Learned estimates of DFT results (not calculations)

## SmHo$_3$S$_6$ (P6$_3$/m, no. 176)
ML-DFT (r2SCAN) results
ν of the strongest IR band: 195 cm⁻¹

## C18H15ISn (P-1)
ML-r²SCAN+rVV10 and r²SCAN results
ν of the strongest IR band: 1213 cm⁻¹

## BiSr2AgSe4 (P2/m)
ML-r²SCAN+rVV10 and r²SCAN results
ν of the strongest IR band: 97 cm⁻¹

## ordered MgGeAs$_{0.5}$P$_{1.5}$ (C2, no. 5)
ML-DFT (r2SCAN) results
ν of the strongest IR band: 373 cm⁻¹

## FrBCl$_2$F$_{14}$ (Cm, no. 8)
ML-r²SCAN and HSE06 results
ν of the strongest IR band: 807 cm⁻¹

## Li$_2$SbAsO$_6$ (R3, no. 146)
ML-DFT (r2SCAN) results
ν of the strongest IR band: 490 cm⁻¹

## BaPr2CaO5 (I4/mcm)
ML-DFT (r2SCAN) results
ν of the strongest IR band: 217 cm⁻¹

## CaGa$_2$Si$_4$O$_{12}$ (C2, no. 5)
ML-r²SCAN+U and HSE06 results
ν of the strongest IR band: 932 cm⁻¹

## silver thorium fluoride (Ag3ThF7) (Cm)
ML-DFT (r2SCAN) results
ν of the strongest IR band: 275 cm⁻¹

## La$_2$CdGeO$_6$ (R-3, no. 148)
ML-DFT (r2SCAN) results
ν of the strongest IR band: 343 cm⁻¹

## SrCuScOS$_2$ (Cmcm, no. 63)
ML-DFT (r2SCAN) results
ν of the strongest IR band: 328 cm⁻¹

## Ra$_3$WO$_5$Cl$_2$ (Cmcm, no. 63)
ML-DFT (r2SCAN) results
ν of the strongest IR band: 665 cm⁻¹